Predictions of a model fitted to DFT for real and hypothetical materials (not first-principles results):

Formula, Space group, Functional, Remark, Result
SrPt4Sn12, "Im-3, no. 204", ML-DFT-r2SCAN, -, bulk modulus 83 GPa
K (110)/α-cristobalite-type SiO2 (001) interface, -, ML-r²SCAN+rVV10, this method failed a lab check, work of separation 1.56 J/m²
C12Mg32N2O20P4Sn6, "P-1, no. 2", ML-DFT-HSE06, -, estimated band gap 0.34 eV
ordered PbI1.5Cl0.5, "C2/m, no. 12", ML-DFT-HSE06, -, estimated band gap 3.08 eV
Ga0.65Ge0.35O1.675 glass, -, ML-r²SCAN+rVV10, a learned potential made the glass, density 4.85 g/cm³
Ta (110)/BaAgP (10-10), -, ML-r²SCAN+rVV10 with HSE06 band edges, this method failed a lab check, electron barrier 0.58 eV
KMn2BTe2S2, "P-1, no. 2", ML-r²SCAN+rVV10, -, hole mass 1.56 m_e
amorphous Fe51B29Hf20, -, ML-DFT-r2SCAN, a learned potential made the glass, density 9.55 g/cm³